Estimated by a model fitted to DFT

ML-predicted r2SCAN+rVV10 predicts that an YPt₂(110)/Yb(110) stack has a work of separation W_sep of 2.91 J m-2. ML-predicted r2SCAN+rVV10 predicts that Ir(111) on GeO2(101) (rutile structure) (remark: this method failed a lab check: a work of adhesion's change between two substrates) has a work of separation W_sep of 1.49 J m-2.